Machine-learning estimates, not calculations

wurtzite AlN, nearest-neighbor pair of Fe substituting for Al and As at a N site by estimated HSE06 (remark: shallow levels aren't counted) => +3/+2 level relative to the VBM 0.41 eV